{"formula": "Mg solute in Ni at 800 K", "xc": "ML-r2SCAN", "free energy of grain boundary segregation [eV]": -0.55}
{"formula": "Se solute in Rh at 500 K", "xc": "ML-r2SCAN", "free energy of grain boundary segregation [eV]": -1.14}
{"formula": "Se in Mo at 700 K", "xc": "ML-r2SCAN", "free energy of grain boundary segregation [eV]": -1.45}
{"formula": "Na solute in Al at 500 K", "xc": "ML-r2SCAN", "free energy of grain boundary segregation [eV]": -0.82}
{"formula": "Mn solute in Cu at 850 K", "xc": "ML-r2SCAN", "free energy of grain boundary segregation [eV]": -0.23}
{"formula": "In solute in Ta at 650 K", "xc": "ML-r2SCAN", "free energy of grain boundary segregation [eV]": -0.35}
{"formula": "Ni solute in Ti at 650 K", "xc": "ML-r2SCAN", "free energy of grain boundary segregation [eV]": -0.63}
{"formula": "Si in Ni at 800 K", "xc": "ML-r2SCAN", "free energy of grain boundary segregation [eV]": -0.39}
{"formula": "Mo solute in Pd at 700 K", "xc": "ML-r2SCAN", "free energy of grain boundary segregation [eV]": -0.17}
{"formula": "V solute in Ni at 500 K", "xc": "ML-r2SCAN", "free energy of grain boundary segregation [eV]": -0.19}
{"formula": "F solute in Ir at 700 K", "xc": "ML-r2SCAN", "free energy of grain boundary segregation [eV]": -1.51}
{"formula": "Rh in Ta at 700 K", "xc": "ML-r2SCAN", "free energy of grain boundary segregation [eV]": -0.60}